{"formula": "ordered Sc0.1Al0.9N", "sg": "P3m1, No. 156", "case": "(11-20) surface plane", "xc": "ML-r²SCAN", "valence band maximum below the vacuum level [eV]": 5.36}
{"formula": "TlInF6 (thallium indium fluoride)", "sg": "R-3, No. 148", "case": "(11-26) surface plane", "xc": "ML-r²SCAN", "E_surf [J/m²]": 0.66}
{"formula": "Sb(0001)/Li2SiO3(100) (lithium metasilicate type) stack", "xc": "ML-r2SCAN+rVV10 with HSE06 band edges", "electron Schottky barrier [eV]": 4.39}
{"formula": "Si/SiGe (Ge fraction 0.9375) interface (substrate: GaAs0.5P0.5(001))", "xc": "ML-HSE06 + spin-orbit coupling", "remark": "this method failed a lab check", "band offset VBM(Si) − VBM(Si0.0625Ge0.9375) [eV]": -0.77}
{"formula": "GaFe6AgPd24", "sg": "P4/nmm", "xc": "ML-r²SCAN", "shear modulus G [GPa]": 61}
{"formula": "Al–Y–Si–O glass (18 at.% Al, 11.9 at.% Y, 8.4 at.% Si and 61.7 at.% O)", "xc": "ML-r2SCAN+rVV10", "remark": "a learned potential made the glass", "formation energy [eV/atom]": -3.38}
{"formula": "intermetallic ScNb7Ga4Ru2", "sg": "Fm-3m, No. 225", "xc": "ML-r²SCAN", "shear modulus G [GPa]": 56}
{"formula": "Y12Co7B2C40", "sg": "P-1", "xc": "ML-r²SCAN", "plasma energy [eV]": 1.82}
{"formula": "intermetallic Cu3Sr2", "sg": "P4mm, No. 99", "xc": "ML-r2SCAN+rVV10", "plasma energy [eV]": 3.98}
{"formula": "Mg2P2Se6", "sg": "R-3", "xc": "ML-HSEsol", "static k value": 8.4}
{"formula": "LuB2/6H-SiC(000-1) Schottky contact", "xc": "ML-r²SCAN", "interfacial energy γ [J/m²]": 1.19}
{"formula": "S8Sn3Te", "sg": "R-3m, No. 166", "xc": "ML-r2SCAN+rVV10", "remark": "without LO-TO splitting", "highest phonon wavenumber at q = 0 (without LO–TO splitting) [cm⁻¹]": 335}
{"formula": "HfMgAsP", "sg": "P63mc", "xc": "ML-r²SCAN", "incompressibility [GPa]": 90}
{"formula": "L-Mg2NF(001) covered by cubic BeS(110)", "xc": "ML-r2SCAN+rVV10 with HSE06 band edges", "band offset VBM(BeS) − VBM(Mg2NF) [eV]": -0.65}
{"formula": "GeNi4P3", "sg": "P2_1/m, No. 11", "case": "neutral v_Ge, Ge-rich limit", "xc": "ML-r²SCAN", "ΔE_f [eV]": 1.03}
{"formula": "SrTi0.25Ge0.75O3/K0.5Na0.5Ta0.75Nb0.25O3 interface (substrate: Ba0.5Ca0.5Hf0.5Ti0.5O3(001))", "xc": "an ML model of a dielectric-dependent hybrid + spin-orbit coupling", "remark": "this method failed a lab check", "band offset CBM(K0.5Na0.5Ta0.75Nb0.25O3) − CBM(SrTi0.25Ge0.75O3) [eV]": -0.43}
{"formula": "Ca3HgO4 (calcium mercury oxide)", "sg": "R-3, No. 148", "xc": "ML-r²SCAN", "electron band mass [mₑ]": 0.49}
{"formula": "Br12CaNa5PtTl", "sg": "P-31m, No. 162", "xc": "ML-PBE0", "formation energy from the elements [eV/atom]": -1.34}
{"formula": "Ba3Y2O6 (barium yttrium oxide)", "sg": "I4/mmm, No. 139", "case": "K_Ba, under the most favorable growth conditions for the defect", "xc": "ML-r2SCAN with HSE06 band edges", "remark": "further charges may be stable", "E_form (E_F at midgap) [eV]": -0.40}
{"formula": "Co", "sg": "Im-3m", "case": "dilute Rh solute", "xc": "ML-r²SCAN", "enthalpy of solution from the pure element [eV]": 0.29}
{"formula": "CaN3NaO6", "sg": "R3, No. 146", "xc": "ML-r²SCAN", "shear modulus G [GPa]": 15.3}
{"formula": "InAs0.3125P0.6875/In0.9375Al0.0625As on AlP0.25Sb0.75(001)", "xc": "ML-HSE06 + spin-orbit coupling", "remark": "this method failed a lab check", "band offset VBM(InAs0.3125P0.6875) − VBM(In0.9375Al0.0625As) [eV]": -0.27}
{"formula": "YTe/AlGaSb2(001) Schottky contact", "xc": "ML-r2SCAN with HSE06 band edges", "remark": "this method failed a lab check", "electron Schottky barrier [eV]": 0.47}
{"formula": "Bi3Rh5O12 (bismuth rhodium oxide)", "sg": "Ia-3d, No. 230", "case": "T = 300 K", "xc": "ML-r²SCAN", "κ_L (isotopically pure) [W/m·K]": 2.16}
{"formula": "ZnMgSe (Zn fraction 0.75)/GaAsSb (Sb fraction 0.1875) interface (substrate: GaAs(110))", "xc": "ML-HSE06 + spin-orbit coupling", "remark": "this method failed a lab check", "band offset VBM(Zn0.75Mg0.25Se) − VBM(GaAs0.8125Sb0.1875) [eV]": -1.46}
{"formula": "CuZn2InSe4 (copper zinc indium selenide)", "sg": "I-42m, No. 121", "case": "Li_Zn", "xc": "ML-r2SCAN with HSE06 band edges", "remark": "further charges may be stable", "acceptor ionization energy (0/-) [eV]": 0.06}
{"formula": "Ru3Nb on amorphous HfO2 with 4.5 O/nm² between them", "xc": "ML-r²SCAN", "remark": "a learned potential made the glass; this method failed a lab check", "effective metal work function [eV]": 4.57}
{"formula": "Ge–Y–Ti–O glass (28.7 at.% Ge, 2.7 at.% Y, 2.4 at.% Ti and 66.2 at.% O)", "xc": "ML-HSE", "remark": "a learned potential made the glass", "predicted bandgap with tail states [eV]": 4.75}
{"formula": "C3N2OZr6", "sg": "C2/m, No. 12", "case": "(20-1) surface plane", "xc": "ML-RPBE", "DFT-RPBE adsorption energy E_ads of H [eV]": -0.04}
{"formula": "SnTe8Pb7", "sg": "P-1", "xc": "ML-r2SCAN+rVV10", "shear modulus G [GPa]": 21.5}
{"formula": "CaGeLa2O6", "sg": "P2_1/c, No. 14", "case": "(010) surface plane", "xc": "ML-r²SCAN", "valence band maximum below the vacuum level [eV]": 5.67}
{"formula": "Zn8GaP2O4F5", "sg": "P21", "xc": "ML-r²SCAN", "incompressibility [GPa]": 70}